KAuF4 (potassium tetrafluoroaurate(III)) [C2/c], potassium-site vacancy | ML-r²SCAN with HSE06 band edges (remark: further charges may be stable) | ε(0/−) − Ev: 1.56 eV
HfGeO4 (hafnium germanate) [I4_1/amd], phosphorus atom occupying a germanium lattice site | ML-r²SCAN (remark: further charges may be stable) | ε(0/−) − Ev: 5.21 eV